Estimates for ideal, clean interfaces

When the orthorhombic AlTaO4(010)/cubic PbTe(110) interface is calculated with ML-r2SCAN+rVV10, the work of separation is 0.5 J/m². When the cubic Ca(111)/orthorhombic YGe(010) interface is calculated with ML-r2SCAN+rVV10, the work of separation is 1.6 J/m². We ran ML-r2SCAN+rVV10 on the cubic Pd3Sn(110)/rhombohedral NaYS2(0001) interface (remark: this method failed a lab check: work of separation) and found that its work of separation is 0.9 J/m². We ran ML-r2SCAN+rVV10 on a film of K(110) on rhombohedral MoB2-structured MoB2(01−12) (remark: this method has passed no lab check, and failed one on pairs that react) and found that its work of separation is 1.3 J/m².